Rough figures, taken from calculations and perturbed at random

Zn occupying one Al site and Hf on the Al sublattice on neighbouring sites in alpha-Al2O3 in R-3c was studied in approximate HSE06, where its energy gain upon Hf_Al(+1) + Zn_Al(+1) → Hf_Al–Zn_Al(+2) equals -0.12 eV.

The Mg-on-Ga substitution adjacent to As at a site normally held by Ga in zinc-blende GaAs in F-43m was studied in approximate HSE06, where its binding energy (positive if they attract) (As_Ga(+1) + Mg_Ga(-1) → As_Ga–Mg_Ga(0)) equals 0.64 eV.

The Li_Zn-Na_Zn pair in wurtzite ZnO was studied in approximate HSE06 (remark: a level of Li_Zn–Na_Zn(0) may be missing; at or just beyond a band edge in HSE06), where its ε(0/-1) measured down from the conduction band edge equals 2.62 eV.

Within approximate r2SCAN, In on the Pt site paired with a Pt vacancy in fcc Pt is found to have a migration enthalpy (in all three dimensions) of 1.2 eV.

The 1NN complex of substitutional F on the O site with N on the O sublattice in zircon-type HfSiO4 was studied in approximate HSE06 (remark: F_O–N_O(+5) may not be converged; the host may rearrange around F_O–N_O(+5)), where its binding energy of the +5 complex equals -1.55 eV.

The H_i defect directly beside substitutional Zr on the Al site in wurtzite AlN was studied in approximate HSE06, where its ε(0/-1) above the valence band maximum equals 5.24 eV.

Silicon hopping via vacancies in Ge in Fd-3m (diamond-cubic, on Ge's site, paired with a vacancy of Ge, charge -2, unpaired electrons: 2) was studied in approximate HSE06 (remark: The lowest form has the vacancy as far from the guest as the definition allows, so they may repel, and be kept together only by the definition; At the lowest form or the saddle a carrier is only weakly bound, and spreads over much of the supercell; If the spin changes on the way, to 0 unpaired electrons, the barrier in r2SCAN could be as low as 0.39 eV; If the spin changes on the way, to 0 unpaired electrons, the barrier in HSE06 could be as low as 0.41 eV), where its diffusion barrier (in all three dimensions) equals 0.44 eV.

Within approximate HSE06, a single W atom replacing In in the first coordination shell of one C atom in place of a host O atom in bixbyite In2O3 (remark: a level of C_O–W_In may be missing) is found to have a ε(+3/+1) − E_V of 2.17 eV.